# ML estimates for materials that may not exist

Pd2AgAu5 (space group Pbam) by ML-DFT-r2SCAN => resistivity ρ at 300 K 3.8 μΩ·cm
Bi$_{3}$Pt$_{2}$Br$_{2}$ (space group R-3m, no. 166), (0001)-oriented surface by ML-RPBE => E$_{ads}$(H) from RPBE 0.3 eV